* I-42d CuBS2(101) on Fm-3m CaTe(100): ML-r2SCAN+rVV10 (remark: this method failed a lab check) ideal work of separation (W_sep) 0.71 J/m2
* hexagonal BaAg5(0001) on a monoclinic Ni3Sn4(001) substrate, coincidence cell 2: ML-r2SCAN+rVV10 (remark: this method failed a lab check) ideal work of separation (W_sep) 1.84 J/m2